Crystal	Symmetry	Theory	Plasma energy ħω_p [eV]
Ta3Nb4Mn	P4/mmm	ML-r²SCAN	6.4